Machine-learning estimates, not calculations

* 3C-SiC [F4̄3m], Ag_C-Al_Si complex: ML-estimated hybrid DFT (HSE06) binding energy (positive if they attract) (Ag_C(+2) + Al_Si(0) → Ag_C–Al_Si(+2)) 1.66 eV